These calculated values have been blurred a little, so none is exact.

The approximate r2SCAN+rVV10 prediction for the work of separation W_sep of P63/mcm Sc5Ge3(0001) on R-3m Bi2Se3(0001) (remark: this method failed a lab check: work of separation) is about 2.63 J m-2.
Estimated work of separation W_sep for NaCl-type LiI(110) on a trigonal La2O3(0001) substrate (approximate r2SCAN+rVV10): about 0.32 J m-2.
For trigonal SiO2(10-10) on a hexagonal BaNiO3(10-10) substrate, the work of separation W_sep expected from approximate r2SCAN+rVV10 is about 2.48 J m-2.
For cubic RuTe2(100) on a tetragonal Cu2HgSiTe4(001) substrate, the approximate r2SCAN+rVV10 work of separation W_sep is about 0.7 J m-2.
Checked the approximate r2SCAN+rVV10 work of separation W_sep for Fddd Ag2SeO4(011) on P4/nmm LaOF(100) and got 1.03 J m-2.
The approximate r2SCAN+rVV10 value of the work of separation W_sep for inverse perovskite Ti3AlN(100) on a hexagonal La10Si8O3(10-10) substrate is about 1.8 J m-2.
Applied to orthorhombic perovskite GdGaO3(110) on an orthorhombic Bi2MoO6(120) substrate, approximate r2SCAN+rVV10 gives the work of separation W_sep as 1.85 J m-2.
Note on Im-3m Fe(100) on Pn-3m SiC2N4(100) (remark: this method failed a lab check: work of separation): work of separation W_sep with approximate r2SCAN+rVV10 is 1.56 J m-2.
Modelling Al(001) on MgB-ended MgB2(10−14) (aluminium diboride structure) with approximate r2SCAN+rVV10, one finds that the work of separation W_sep is 1.63 J m-2.
For the work of separation W_sep of anosovite-type Ta3N5(110) on a monoclinic ScAl3N4(010) [wurtzite (11-20)] substrate, approximate r2SCAN+rVV10 yields about 1.49 J m-2.
